# A fitted model's guesses for known or invented materials (not first-principles results)

With ML-RPBE, we obtain for the (101) surface of BaLa3Cr3TiO12 in Pmmm a DFT (RPBE) adsorption energy for H* of -0.44 eV.

With ML-DFT (r2SCAN), we obtain for the (110) surface of Nb5N4 in I4/m a meta-GGA (r2SCAN) adsorption energy for *H of -0.52 eV.

Calculations on the (011) surface of Y3Ga2Sn2 in Immm with ML-RPBE yield a ΔE_OH* (RPBE) of -1.50 eV.

With ML-RPBE, we obtain for the (001) surface of MnPd5Pt6 in Immm a DFT (RPBE) adsorption energy for O* of 1.27 eV.

With ML-DFT (r2SCAN), we obtain for the (11-20) surface of rhombohedral BaAlZnSeS2 in R3m a meta-GGA (r2SCAN) adsorption energy for *O of -0.95 eV.

Calculations on the (103) surface of TbPt2Ge2 in I4/mmm with ML-DFT (r2SCAN) yield a *H2O adsorption energy ΔE from r2SCAN of -0.82 eV.

With ML-DFT (r2SCAN), we obtain for the (001) surface of monoclinic CsAl3O6 in Cm a meta-GGA (r2SCAN) adsorption energy for *O of 3.07 eV.

With an ML model of the study of adsorption in HSE06+D4 (starting from r2SCAN's structures), we obtain for the (001) surface of orthorhombic ZnRhAg in Cmcm an energy of adsorption of sulfur from D4-corrected HSE06 of -1.31 eV.

Calculations on the (112) surface of Ni6ZnSi in P4/mmm with ML-RPBE yield a DFT (RPBE) adsorption energy for O* of 0.19 eV.

Calculations on the (102) surface of tetragonal IrCoAl2 in P4/mmm with ML-DFT (r2SCAN) yield a meta-GGA (r2SCAN) adsorption energy for *F of -1.16 eV.

Calculations on the (010) surface of orthorhombic Sc6Rh8Pb3 in Ama2 with ML-RPBE yield a DFT (RPBE) adsorption energy for C* of 2.27 eV.

Calculations on the (101) surface of tetragonal CrMn2Ir in P4/mmm with ML-DFT (r2SCAN) yield a meta-GGA (r2SCAN) adsorption energy for *H of -0.70 eV.

With ML-RPBE, we obtain for the (114) surface of orthorhombic RuRh6Pt5 in Immm a ΔE_OH* (RPBE) of 0.33 eV.

Calculations on the (101) surface of orthorhombic AlV9Re in Fmmm with ML-DFT (r2SCAN) yield a meta-GGA (r2SCAN) adsorption energy for *S of -3.60 eV.

With ML-RPBE, we obtain for the (100) surface of Ga3DyAs4 in P-43m a ΔE_CH3* (RPBE) of 0.92 eV.

Calculations on the (0001) surface of trigonal Sc3Au2In in P-3m1 with ML-DFT (r2SCAN) yield a meta-GGA (r2SCAN) adsorption energy for *H of -0.45 eV.